Estimates, from a fitted model

# ML-estimated rigidity modulus [gigapascals]; ML-estimated bulk modulus [GPa]; ML-estimated total thermal conductivity [W/(m K)]; ML-estimated Debye temperature θ_D [K]; ML-estimated average atomic volume [Å³]
LaTaV, 23.6 71 5.4 162 22.4